Task: estimate the ML-r2SCAN+rVV10 result for the (211) surface of In4SiSb2Te in I-42m.
Answer: ionization potential 4.9 eV

Q: What does ML-DFT-r2SCAN give for Sr3Sc4Cu2S8 in P-1?
A: The estimated VBM–CBM gap is 0.6 eV.

Q: What does ML-r2SCAN+rVV10 give for Mn2BiIrSe4Cl2 in C2/m?
A: The hole eff. mass is 1.1 m_e.

Q: What does ML-DFT-HSE06 give for monoclinic Ti2CoSnPtPb in Cm?
A: The estimated VBM–CBM gap is 1.0 eV.

Q: What does ML-DFT-r2SCAN give for La4Y3ZrN12 in P21/c?
A: The estimated VBM–CBM gap is 0.0 eV.

Q: What does an ML model of a dielectric-dependent hybrid + spin-orbit coupling give for the β-(Al0.375Ga0.625)2O3/β-Al0.75In0.25GaO3 heterojunction grown on β-Ga2O3(010) (remark: this method failed a lab check)?
A: The ΔE_c (second layer relative to the first layer) is -0.3 eV.

Q: What does ML-r2SCAN+rVV10 give for orthorhombic BaCaIr3 in Cmcm?
A: The estimated VBM–CBM gap is 0.0 eV.

Q: What does ML-r2SCAN, quasi-harmonic to first order give for cubic Ti3Al in Pm-3n?
A: The r2SCAN-calculated average linear thermal expansivity at room temperature is 8 ×10⁻⁶ K⁻¹.